Rough figures, taken from calculations and perturbed at random.

For He migration by the interstitial mechanism in SiC (P63mc, 4H, charge 0), the migration barrier in the (0 0 1) plane at the approximate DFT-r2SCAN level of theory is about 2.47 eV.
Approximate DFT-r2SCAN | a substitutional Cd impurity (Al or Ga site) at the AlAs/GaAs(001) interface (1.56×10¹⁴ atoms/cm²) | site energy when replacing aluminum in the interior of AlAs, with the main interface site taken as zero | about 0.07 eV
Applied to the Si_Hf–Si_Hf pair in o-HfO₂ (No. 29), approximate DFT-r2SCAN gives the E(1+/0) - E_VBM as 0.2 eV.
The entry for vacancy-assisted diffusion of substitutional nitrogen on oxygen sites in cubic Sc₂O₃ (No. 206, bixbyite, +1 charge state) records the approximate DFT-r2SCAN peak energy of the highest guest-atom jump as about 1.96 eV.
The approximate DFT-r2SCAN functional places the binding energy E_b (positive if bound) for Ca_Ga (q = -1) + Mn_Ga (q = -1) -> (Ca_Ga–Mn_Ga) (q = -2) for Ca on Ga's site next to Mn on Ga's site in wurtzite GaN (P63mc) at -0.5 eV.
The predicted unrelaxed interfacial cleavage energy for the tin(100)/1L hafnium disulfide junction, using approximate r2SCAN+rVV10, is about 0.08 J/m2.
Approximate DFT-HSE06 | the Y_Zr–F_O pair in monoclinic ZrO₂ (No. 14) | binding energy E_b (positive if bound) for neutral defects | 4.98 eV
In approximate DFT-r2SCAN, the work of separation with slabs frozen at the interface geometry associated with a-Al₂O₃ covered by Bi₃Mn (remark: a learned potential made the glass) is 0.08 J/m2.
With the approximate DFT-HSE06 functional, the metastable E(1+/0) - E_VBM for F on O's site next to a vacancy of In in bixbyite In2O3 (Ia-3) (remark: the host may rearrange around F_O–v_In(+1)) works out to about 1.67 eV.
For platinum(111) deposited on silica(101) (α-cristobalite structure), the approximate r2SCAN+rVV10 with HSE06 band edges Schottky barrier Φ_n is about 4.8 eV.
The approximate DFT-r2SCAN prediction for the dopant segregation energy (interface minus Si bulk) of the Si₀.₇₅Ge₀.₂₅/Si(110) heterojunction with S on an interfacial Ge or Si site (1.19×10¹⁴ atoms/cm²) (remark: the alloy is an ordered stand-in) is about -0.11 eV.
[approximate HSE06+SOC] The valence band offset E_v(Al₀.₈₇₅Ga₀.₁₂₅N) − E_v(AlN) for a Ga₀.₁₂₅Al₀.₈₇₅N/aluminum nitride heterostructure grown on AlN(101̄0) (remark: this method failed a lab check: barrier for holes) is 0.07 eV.
For reference, the approximate DFT-HSE06 energy change on moving the impurity from the interior of GaAs to the interior of In₀.₂₅Ga₀.₇₅As for S substituting for As at the In₀.₂₅Ga₀.₇₅As/GaAs(001) heterointerface (1.56×10¹⁴ atoms/cm²) is about -0.1 eV.
